Estimates for ideal, clean interfaces

| Formula | Functional | Remark | Result |
|---|---|---|---|
| Sn(110) on top of Ta2C(01-11) | ML-r²SCAN+rVV10 | - | work of separation (WoS) 2.3 J/m2 |
| Pd(001)/SrHfO3(001) interface | ML-r²SCAN+rVV10 | this method failed a lab check: a work of adhesion's change between two substrates | interfacial cleavage energy 1.5 J/m2 |
| Mg(0001) on top of Ba3P2O8(01-15) | ML-r²SCAN+rVV10 | this method failed a lab check: work of separation | work of separation (WoS) 0.7 J/m2 |
| TiSb2(101) on top of PrH2(110) | ML-r²SCAN+rVV10 | - | work of separation (WoS) 1.5 J/m2 |
| Pt5Se4(001) on top of YB12(110) | ML-r²SCAN+rVV10 | - | work of separation (WoS) 2 J/m2 |
| NiSb(10-10) on top of Na(111) | ML-r²SCAN+rVV10 | - | work of separation (WoS) 1.4 J/m2 |
| IrGe(001) on top of Re(0001) | ML-r²SCAN+rVV10 | - | work of separation (WoS) 3.7 J/m2 |
| AuI(001) on top of CdTe(100) | ML-r²SCAN+rVV10 | - | work of separation (WoS) 0.2 J/m2 |
| PbF2(110) on top of AlSb(110) | ML-r²SCAN+rVV10 | - | work of separation (WoS) 1.2 J/m2 |
| ZnSe(100) on top of KMgF3(100) | ML-r²SCAN+rVV10 | - | work of separation (WoS) 0.6 J/m2 |
| YNiBi(100) on top of hexagonal BN(0001) | ML-r²SCAN+rVV10 | - | work of separation (WoS) 0.5 J/m2 |
| Ta4N5(001) on top of TiC(100) | ML-r²SCAN+rVV10 | - | work of separation (WoS) 2.6 J/m2 |
| Os(0001)/ε-TaN-type TaN(11−20) interface | ML-r²SCAN+rVV10 | this method has passed no lab check, and failed one on pairs that react | interfacial cleavage energy 2.8 J/m2 |
| I-4 Ni3P(101) on P63/mmc Hf(0001) | ML-r²SCAN+rVV10 | - | work of separation (WoS) 4.7 J/m2 |
| CoPt(001) on top of Ti6Ge5(010) | ML-r²SCAN+rVV10 | - | work of separation (WoS) 4.6 J/m2 |
| PbSe(100) on top of BaS(100) | ML-r²SCAN+rVV10 | - | work of separation (WoS) 0.8 J/m2 |
| HfS2(0001) on top of KLaO2(0001) | ML-r²SCAN+rVV10 | - | work of separation (WoS) 0.4 J/m2 |
| Ti2Se(100) on top of Nb4O5(100) | ML-r²SCAN+rVV10 | - | work of separation (WoS) 3.8 J/m2 |
| Ag(100) on top of ZnSnP2(100) | ML-r²SCAN+rVV10 | this method failed a lab check: work of separation | work of separation (WoS) 1.2 J/m2 |
| hexagonal C(0001) on top of KNdTe2(0001) | ML-r²SCAN+rVV10 | this method failed a lab check: work of separation | work of separation (WoS) 0.2 J/m2 |
| Zn(0001)/PtCoO2(11−20) interface | ML-r²SCAN+rVV10 | this method has passed no lab check, and failed one on pairs that react | interfacial cleavage energy 2.2 J/m2 |
| BaNb7O9(001) on top of YPd3(100) | ML-r²SCAN+rVV10 | - | work of separation (WoS) 2.3 J/m2 |
| Ti5Si3(0001) on top of Os(0001) | ML-r²SCAN+rVV10 | - | work of separation (WoS) 5.2 J/m2 |
| Cmcm YGe(010) on P42/mnm ZnF2(101) | ML-r²SCAN+rVV10 | this method failed a lab check: work of separation | work of separation (WoS) 1.7 J/m2 |